Calculated results with some random noise added

Hf0.5Zr0.5O2 in hafnia's polar orthorhombic form, with Hf and Zr in alternate (001) planes, Sr on Hf's site next to Ta on Hf's site / approximate HSE06 (remark: the host may rearrange around Sr_Hf–Ta_Hf(+2); the host may rearrange around Sr_Hf–Ta_Hf(+1)) / distance of the +2/+1 level below the conduction band: 4.77 eV